README: all listed values are machine-learned estimates of what the stated method would give and should not be cited as calculations or measurements. Some random noise has been added.

For Al2O3 (0001) (corundum structure) covered first with 7.7 atoms of B per square nanometre and then with Sn (100) (remark: this method failed a lab check: a work of adhesion's change between two substrates), the ML-predicted r2SCAN+rVV10 work of separation is 0.9 J m-2.
Checked the ML-predicted HSE06 Eb for neutral pair from neutral constituents (positive means attraction) for a substitutional zirconium impurity complexed with a substitutional aluminum impurity (Zr_Si–Al_Si) in Si-I and got 0.9 eV.
For reference, the ML-predicted r2SCAN+rVV10 work of separation (relaxed separated slabs minus the joined interface, per unit area, with the impurity on its preferred side) for a film of Ru (0001) on Si3N4 (10-10) (β-silicon nitride structure) with 5.7 atoms of H per square nanometre at the interface (remark: this method failed its lab check) is about 1.8 J m-2.
For a system consisting of the nearest-neighbour pair of Bi on the S sublattice and the Si-on-Mo substitution in monolayer MoS2, the ML-predicted HSE06 binding energy (cost of moving the two defects far apart, all species neutral) is 1.1 eV.
